All values below are estimates from a machine-learned model of what the named method would give, not calculations or measurements. Some random noise has been added.

Estimated film-substrate work of separation (including relaxation, with the impurity remaining on the surface where it is more stable) for delafossite-type PtCoO2(11-20) coated with Rh(111), with B at 5.2 atoms per nm² at the boundary (remark: not checked against measurements) (ML-r2SCAN): about 2.5 J/m².
System: an overlayer of V(110) on K-ended cubic perovskite-type KMgF3(001) with 0.25 ML of F at the buried interface (remark: not checked against measurements); functional: ML-r2SCAN; relaxed adhesion energy (work per area to split the interface, minimized over which surface keeps the impurity): about 0.13 J/m2.
Checked the ML-r2SCAN+rVV10 relaxed work of adhesion for the Y(0001)/β-YF3-type YF3(010) stack with F at a dose of 3.6e14 cm^-2 between the layers (remark: this method failed a lab check: a work of adhesion's change between two substrates) and got 0.9 J/m2.
For the impurity-modified work of separation for the Pt(111)/O-ended delafossite-type PtCoO2(0001) interface with H impurities at 1.3e15 cm⁻² (remark: not checked against measurements), the ML-r2SCAN value is 0.6 J/m².
This section concerns the Cu(001)-on-TiO2-ended BaTiO3(001) (cubic perovskite structure) interface carrying B at an areal density of 12.6 nm^-2 (remark: not checked against measurements), whose relaxed film-substrate work of separation in ML-r2SCAN is 1.20 J/m².
For the relaxed separation work of the Pt(111)/wurtzite-type ZnO(10-10) stack with F at an areal density of 7.0 nm^-2 between the layers (remark: not checked against measurements), ML-r2SCAN yields 0.78 J/m².
Next is Pd(111) on BaO-ended BaSnO3(001) (cubic perovskite structure) with S at an areal density of 7.9 nm^-2 trapped beneath the film (remark: not checked against measurements), where ML-r2SCAN puts the relaxed separation work (lower of the values for leaving the impurity on the film or on the substrate) at about 0.2 J/m².
The table lists the ML-r2SCAN+rVV10 separation energy per unit area (after relaxation, impurity kept on the side that minimizes the energy) for the Ir(111)/MoB2(10-14) (rhombohedral MoB2 structure) interface with 0.17 ML of N (remark: this method has passed no lab check, and failed one on pairs that react) as 3.32 J/m².
